formula; functional; result
SrWO4(001) [I41/a]/CaSnO3(100) [Pnma] interface; ML-r2SCAN+rVV10 with HSE06 band edges; band offset VBM(SrWO4) − VBM(CaSnO3) -0.49 eV
BN(100) [F-43m]/CaMg2As2(10-11) [P-3m1] interface; ML-r2SCAN+rVV10 with HSE06 band edges; band offset VBM(BN) − VBM(CaMg2As2) -1.44 eV